Estimated by a model fitted to DFT

{"compound": "PbS(111)/RbDyS₂(0001)", "method": "ML-r2SCAN+rVV10", "interfacial work of separation [J m-2]": 0.84}
{"compound": "LaPd₃(111)/Ni(100)", "method": "ML-r2SCAN+rVV10", "interfacial work of separation [J m-2]": 3.2}
{"compound": "TiH₂(112)/hexagonal GaN(112̄0)", "method": "ML-r2SCAN+rVV10", "remark": "this method failed a lab check: work of separation", "interfacial work of separation [J m-2]": 1.99}
{"compound": "TbZn(110)/K₂Te(111)", "method": "ML-r2SCAN+rVV10", "remark": "this method failed a lab check: work of separation", "interfacial work of separation [J m-2]": 0.62}
{"compound": "TaO₂(100)/Ca₃BiN(110)", "method": "ML-r2SCAN+rVV10", "remark": "this method failed a lab check: work of separation", "interfacial work of separation [J m-2]": 1.06}
{"compound": "I41md TaAs(103) on Immm Na2PtO2(011)", "method": "ML-r2SCAN+rVV10", "remark": "this method failed a lab check: work of separation", "interfacial work of separation [J m-2]": 0.58}
{"compound": "Pb(001) on YF₃(010)", "method": "ML-r2SCAN+rVV10", "remark": "this method failed a lab check: a work of adhesion's change between two substrates", "interfacial work of separation [J m-2]": 0.27}
{"compound": "BaCu₂S₂(001)/RbLuSe₂(101̄4)", "method": "ML-r2SCAN+rVV10", "interfacial work of separation [J m-2]": 1.31}
{"compound": "Sn(100)/Ti₂C(100)", "method": "ML-r2SCAN+rVV10", "interfacial work of separation [J m-2]": 2.51}
{"compound": "CdGeAs₂(110)/CdSnP₂(110)", "method": "ML-r2SCAN+rVV10", "interfacial work of separation [J m-2]": 1.49}
{"compound": "TaRu(111)/Rb₂PtC₂(101̄0)", "method": "ML-r2SCAN+rVV10", "remark": "this method failed a lab check: work of separation", "interfacial work of separation [J m-2]": 0.6}
{"compound": "DyH₂(111)/IrO₂(110)", "method": "ML-r2SCAN+rVV10", "interfacial work of separation [J m-2]": 4.11}
{"compound": "Ru(0001)/ScB₂(101̄1)", "method": "ML-r2SCAN+rVV10", "interfacial work of separation [J m-2]": 4.23}
{"compound": "CuSe₂(001)/AlTi₄N₃(0001)", "method": "ML-r2SCAN+rVV10", "interfacial work of separation [J m-2]": 4.24}
{"compound": "P4/mmm TiAl(110) on Fm-3m HfN(100)", "method": "ML-r2SCAN+rVV10", "interfacial work of separation [J m-2]": 2.18}
{"compound": "Pd₇Se₄(100)/TiO₂(112) (I4₁/amd)", "method": "ML-r2SCAN+rVV10", "remark": "this method failed a lab check: work of separation", "interfacial work of separation [J m-2]": 0.74}